Estimated by a model fitted to DFT

When a Mg atom occupying a B lattice site adjacent to a Zn atom occupying a B lattice site in c-BN is calculated with ML-estimated HSE06 (remark: shallow levels aren't counted), the transition level above valence band (-1/-2) is 2.23 eV. We ran ML-estimated HSE06 on a F atom occupying an O lattice site adjacent to a Na interstitial defect in tetragonal rutile SnO2 and found that its binding energy (positive if they attract) (between neutral defects) is -0.32 eV.